Task: estimate the ML-HSE result for triclinic CsLiSn2H6 (P1, No. 1).
Answer: estimated E_g^SOC 2.74 eV

Q: What does ML-HSE give for monoclinic K2CdSnTeSeS2 (Cc, No. 9)?
A: The estimated E_g^SOC is 2.42 eV.